Estimated by a model fitted to DFT

VRh$_3$ (100)/tantalum diboride (0001)
functional: ML-r2SCAN+rVV10
work of separation: 6.06 J/m²

Pm-3m NbIr3(111) on Cmc21 Al4CO4(010)
functional: ML-r2SCAN+rVV10
remark: this method failed a lab check: work of separation
work of separation: 1.59 J/m²

R-3c Ti2O3(0001) on Pm-3m LaPd3(111)
functional: ML-r2SCAN+rVV10
work of separation: 2.04 J/m²

cobalt aluminide (110) bonded to lanthanum oxyorthosilicate (100)
functional: ML-r2SCAN+rVV10
remark: this method failed a lab check: a work of adhesion's change between two substrates
work of separation: 1.05 J/m²

hafnium digermanide (001)/RbLuS$_2$ (10$\bar{1}$1)
functional: ML-r2SCAN+rVV10
remark: this method failed a lab check: work of separation
work of separation: 1.1 J/m²

ditantalum boride (101)/hexagonal niobium nitride (10$\bar{1}$0)
functional: ML-r2SCAN+rVV10
work of separation: 3.97 J/m²

Hf$_5$Te$_4$ (110)/iron platinum (101)
functional: ML-r2SCAN+rVV10
work of separation: 2.04 J/m²

I4/mcm Ni2B(101) on P63/mmc Ho(0001)
functional: ML-r2SCAN+rVV10
work of separation: 4.18 J/m²

zirconium monogermanide (001)/titanium disilicide (021) (Cmcm)
functional: ML-r2SCAN+rVV10
work of separation: 2.26 J/m²

I4/mmm VNi3(001) on Pnma Cr3C2(001)
functional: ML-r2SCAN+rVV10
work of separation: 5.6 J/m²

tantalum carbide (100)/indium monotelluride (110)
functional: ML-r2SCAN+rVV10
work of separation: 1.1 J/m²

LaZn (100)/copper (111)
functional: ML-r2SCAN+rVV10
work of separation: 2.7 J/m²